Surrogate-model predictions

compound; functional; remark; work of separation W_sep [J m⁻²]
trigonal Ta₂C(101̄0) on a hexagonal ThIr₅(112̄1) substrate; surrogate r²SCAN+rVV10; -; 6
monoclinic TaAs₂(201̄) on a cubic Mo(100) substrate; surrogate r²SCAN+rVV10; -; 3.71
cubic Cu(110) on a cubic TmTl(111) substrate; surrogate r²SCAN+rVV10; -; 2.51
R-3m SrNiF6(11-20) on R3m MoS2(0001); surrogate r²SCAN+rVV10; -; 0.35
β-NaFeO2-structured LiGaO₂(100) with a Sb(0001) overlayer; surrogate r²SCAN+rVV10; this method failed a lab check: a work of adhesion's change between two substrates; 0.73
Pm-3m TmTl(100) on Pm-3m TiRe(100); surrogate r²SCAN+rVV10; -; 3.69
Fddd RuAl2(111) on I4/mmm Sr4As2O(001); surrogate r²SCAN+rVV10; -; 1.45
hexagonal Ti₃AlC₂(0001) on a hexagonal Mo₂GaC(0001) substrate; surrogate r²SCAN+rVV10; -; 5.74
tetragonal Ni₂B(101) on a cubic Fe₃Al(100) substrate; surrogate r²SCAN+rVV10; -; 4.44
rhombohedral MoB2-structured MoB₂(101̄4) with a Pt₃Sn(111) overlayer; surrogate r²SCAN+rVV10; this method has passed no lab check, and failed one on pairs that react; 3.45
cubic CoSi(100) on a SiC(100) (F4̄3m) substrate; surrogate r²SCAN+rVV10; this method failed a lab check: work of separation; 4.94
orthorhombic Mo₂C(010) on a cubic LaMg₃(111) substrate; surrogate r²SCAN+rVV10; -; 3.66
hexagonal Tm(0001) on a cubic LaSe(100) substrate; surrogate r²SCAN+rVV10; -; 1.54
Pm-3m YPt3(100) on I4/m Nb4N5(100); surrogate r²SCAN+rVV10; -; 2.86
rhombohedral ZnCO₃(101̄4) on a rhombohedral NaInS₂(101̄1) substrate; surrogate r²SCAN+rVV10; -; 0.43
monoclinic Hf₂Te(001) on a cubic ZrN(100) substrate; surrogate r²SCAN+rVV10; -; 1.32
Im-3m V(100) on C2/m Ni3Sn4(001); surrogate r²SCAN+rVV10; -; 3.17
Cu3Au(111) on TiC(110) (rock salt structure); surrogate r²SCAN+rVV10; this method has passed no lab check, and failed one on pairs that react; 3.63
F-43m GaAs(100) on Cmc21 Bi2SiO5(110); surrogate r²SCAN+rVV10; -; 0.81
tetragonal MnAl(001) on a cubic TaC(100) substrate; surrogate r²SCAN+rVV10; -; 3.08
cubic TiRu(100) on an orthorhombic FeAs₂(101) substrate; surrogate r²SCAN+rVV10; this method failed a lab check: work of separation; 4
P4/nmm LaSF(001) on Pmc21 ScAlN2(010) [wurtzite (10-10)]; surrogate r²SCAN+rVV10; -; 1.05
trigonal Ta₂C(011̄1) on an orthorhombic ZrPtGe(001) substrate; surrogate r²SCAN+rVV10; -; 3.39
hexagonal Ru(0001) on a cubic Rh(110) substrate; surrogate r²SCAN+rVV10; -; 4.71
tetragonal Y₂BiO₂(101) on a cubic CoAl(110) substrate; surrogate r²SCAN+rVV10; -; 1.59
hexagonal Pt₂Ge(101̄0) on a cubic RuGe(110) substrate; surrogate r²SCAN+rVV10; this method failed a lab check: work of separation; 2.92
cubic PaIr₃(111) on a GaSe(0001) (P6̄m2) substrate; surrogate r²SCAN+rVV10; this method failed a lab check: work of separation; 1.04
Fm-3m Rh(100) on Fm-3m Ir2P(100); surrogate r²SCAN+rVV10; -; 6.03
orthorhombic ZrSi(010) on a cubic TmAu(100) substrate; surrogate r²SCAN+rVV10; -; 2.83
Fm-3m NaCl(110) on P63/mmc BN(0001); surrogate r²SCAN+rVV10; -; 0.23
I41/amd Sn(110) on Fd-3m YNi2(110); surrogate r²SCAN+rVV10; -; 2.85
monoclinic NbSe₃(101̄) on a monoclinic Y₂Si₂O₇(110) substrate; surrogate r²SCAN+rVV10; this method failed a lab check: work of separation; 0.42